Neural-network predictions for real and hypothetical materials (not first-principles results).

formula; method; remark; electron barrier from Zn0.1875Cd0.8125Se into In0.5625Ga0.4375As0.6875Sb0.3125 [eV]
Cd0.8125Zn0.1875Se/In0.5625Ga0.4375As0.6875Sb0.3125 interface, strained to InAs (001); ML-HSE06 + spin-orbit coupling; this method failed a lab check; -0.13